Estimated by a model fitted to DFT

4H-SiC, interstitial Cr atom immediately neighbouring Be at a site normally held by Si
functional: ML-predicted HSE06
binding energy of the pair in charge state 0: 3.19 eV

polar orthorhombic HfO2, nearest-neighbor pair of Ni at a Hf site and Li substituting for Hf
functional: surrogate HSE06
binding energy (positive if they attract) (Li_Hf(0) + Ni_Hf(0) → Li_Hf–Ni_Hf(0)): 1.23 eV